Hf2TiRh3 (Immm) by ML-r²SCAN → plasma energy 3.39 eV